# Learned estimates of DFT results for materials that may not exist

According to ML-DFT (r2SCAN), ZnSc6N4 (space group I4/mmm, tetragonal) has a θD of 664 K.
According to ML-DFT (r2SCAN), Mg9Zn6Ga6Sn3Rh5 (space group R3m, rhombohedral) has a θD of 323 K.
At the ML-DFT (r2SCAN) level, Hf4MgZnN2 (space group Amm2, orthorhombic) shows a θD of 381 K.
According to ML-DFT (r2SCAN), Al3Zn2AgPtW (space group Pmmm) has a θD of 366 K.